Calculated results with some random noise added

Q: What does approximate HSE06 give for the Hf_Zr-O_i pair in monoclinic ZrO2?
A: The binding energy with the Fermi level at mid-gap is 0.22 eV.

Task: estimate the approximate HSE06 result for one Ti atom in place of a host Hf atom and La substituting for Zr on neighbouring sites in Hf0.5Zr0.5O2 in hafnia's polar orthorhombic form, with Hf and Zr in alternate (001) planes.
Answer: binding energy when E_F lies at the conduction band's bottom 0.01 eV

Q: What does approximate HSE06 give for a complex of Si substituting for Hf and Y on the Hf site in monoclinic HfO2?
A: The pair binding energy at total charge -1 is 0.54 eV.

Task: estimate the approximate HSE06 result for one C atom in place of a host O atom next to F substituting for O in α-Al2O3 (remark: C_O–F_O(+4) may not be converged).
Answer: binding energy for C_O(+3) + F_O(+1) → C_O–F_O(+4) -0.86 eV

Q: What does approximate HSE06 give for the Na_i defect adjacent to S substituting for O in α-quartz SiO2?
A: The association energy for S_O(0) + Na_i(0) → S_O–Na_i(0) is 0.42 eV.